compound; method; remark; VBM of PrOI relative to ZnAl2O4 [eV]
film of tetragonal PrOI(001) on cubic ZnAl2O4(110); ML-r2SCAN+rVV10 with HSE06 band edges; 4f levels left out; 1.2